{"formula": "HfNiO2F4", "sg": "P-3, #147", "xc": "ML-r2SCAN+rVV10", "shear modulus of elasticity [GPa]": 31.3}
{"formula": "Tl4SnS4", "sg": "Cc", "xc": "ML-r2SCAN and r2SCAN+rVV10", "optical dielectric constant": 7.79}
{"formula": "Ti3TaIn2(0001) surface", "sg": "P-3m1, #164", "xc": "ML-r²SCAN", "r2SCAN-calculated oxygen adsorption energy ΔE_O [eV]": -3.16}
{"formula": "TiZn3", "sg": "Pm-3m, #221", "xc": "ML-r²SCAN", "ρ(300 K) [uOhm cm]": 23.0}
{"formula": "Au3TaTe4", "sg": "P-43m, #215", "case": "temperature: 300", "xc": "ML-r2SCAN+rVV10", "isotope-pure κph at room temperature, averaged over directions (BTE, r2SCAN) [W m-1 K-1]": 2.13}
{"formula": "Ag9(PO4)8", "sg": "P-1, #2", "xc": "ML-r2SCAN+U", "hole effective mass [m₀]": 6.4}
{"formula": "Cs2Ag4As2P(001) surface", "sg": "I-4m2, #119", "xc": "ML-BEEF-vdW, on RPBE's structures", "E_ads(O) from BEEF-vdW [eV]": 0.43}
{"formula": "Cs4Tl2Ti2O7(211) surface", "sg": "P21/c, #14", "xc": "ML-r²SCAN", "E_vac − E_VBM [eV]": 3.66}
{"formula": "MnNiGa", "sg": "I4mm, #107", "xc": "ML-r²SCAN", "shear modulus of elasticity [GPa]": 55}
{"formula": "FeAsP", "sg": "Pmn21", "case": "(210) surface, from the bulk band edges", "xc": "ML-r2SCAN+rVV10", "E_vac − E_VBM [eV]": 5.28}
{"formula": "In0.1875Ga0.8125P/Zn0.5625Cd0.4375S heterojunction grown on Al0.125Ga0.875P(001)", "xc": "ML-HSE06 + SOC", "remark": "this method failed a lab check", "band offset CBM(Zn0.5625Cd0.4375S) − CBM(In0.1875Ga0.8125P) [eV]": -0.42}
{"formula": "LiMn4O8(010) surface", "sg": "Cm, #8", "xc": "ML-r2SCAN+U", "surface energy σ [J/m^2]": 1.14}
{"formula": "PbTeF6", "sg": "P21/c", "xc": "ML-r²SCAN", "hole effective mass [m₀]": 2.66}
{"formula": "Cs2TlPCl6", "sg": "Fm-3m", "xc": "ML-r2SCAN+rVV10", "electron effective mass [m₀]": 0.32}
{"formula": "In0.5625Ga0.4375P/Hg0.375Zn0.625S0.3125Te0.6875 on InP(001)", "xc": "ML-HSE06 + SOC", "remark": "this method failed a lab check", "band offset VBM(In0.5625Ga0.4375P) − VBM(Hg0.375Zn0.625S0.3125Te0.6875) [eV]": -0.36}
{"formula": "Li2CoO2F", "sg": "P-3m1, #164", "xc": "ML-r2SCAN+U", "bulk modulus K [GPa]": 131}